Estimated by a model fitted to DFT

Task: estimate the ML-predicted r²SCAN+rVV10 result for Mn3Ga(001) (I4/mmm)/AuZn(100) (Pm-3m).
Answer: work of separation 2.96 J/m²

Task: estimate the ML-predicted r²SCAN+rVV10 result for V2AlC(10-10) (P6_3/mmc)/Hf2S(0001) (P6_3/mmc).
Answer: work of separation 2.91 J/m²

Q: What does ML-predicted r²SCAN+rVV10 give for Mn3Ga(001) (I4/mmm)/Pb(110) (Fm-3m)?
A: The work of separation is 1.8 J/m².

Q: What does ML-predicted r²SCAN+rVV10 give for Pm-3m YPd3(111) on P6222 TaGe2(0001)?
A: The work of separation is 3.12 J/m².

Q: What does ML-predicted r²SCAN+rVV10 give for BaAg5(10-10) (P6/mmm)/SrS2(001) (I4/mcm) (remark: this method failed a lab check: work of separation)?
A: The work of separation is 2.11 J/m².

Task: estimate the ML-predicted r²SCAN+rVV10 result for BiPO4(10-10) (P3_121)/La2O3(0001) (P-3m1).
Answer: work of separation 1.14 J/m²

Task: estimate the ML-predicted r²SCAN+rVV10 result for Cr(111) (Im-3m)/ZnSe(111)A (F-43m) (remark: this method failed a lab check: work of separation).
Answer: work of separation 2.28 J/m²

Task: estimate the ML-predicted r²SCAN+rVV10 result for NiS(02-21) (R3m)/Nb2Se(001) (C2/m).
Answer: work of separation 1.28 J/m²

Task: estimate the ML-predicted r²SCAN+rVV10 result for PrCd(100) (Pm-3m)/CdF2(110) (Fm-3m) (remark: this method failed a lab check: work of separation).
Answer: work of separation 2.6 J/m²

Task: estimate the ML-predicted r²SCAN+rVV10 result for Ni3Si(110) (Pm-3m)/BaS(100) (Fm-3m) (remark: this method failed a lab check: work of separation).
Answer: work of separation 1.47 J/m²

Q: What does ML-predicted r²SCAN+rVV10 give for a Bi(0001) coating on TiSi-terminated Ti5Si3(0001) (remark: this method has passed no lab check, and failed one on pairs that react)?
A: The work of separation is 1.22 J/m².

Task: estimate the ML-predicted r²SCAN+rVV10 result for NdSb(100) (Fm-3m)/ThTe(111) (Pm-3m).
Answer: work of separation 1.27 J/m²